Crystal & Symmetry & Functional & Remark & Result \\
\hline
54.9Nb$_2$O$_5$-24.6TeO$_2$-9Ta$_2$O$_5$-11.5ZnO glass (mol%) & - & ML-r2SCAN+rVV10 & a learned potential made the glass & elastic modulus (E) 68 GPa \\
Sr$_9$Ca$_7$O$_{21}$ & #187 & ML-r2SCAN+U & without LO-TO splitting & highest-frequency Γ mode without LO–TO splitting 882 cm⁻¹ \\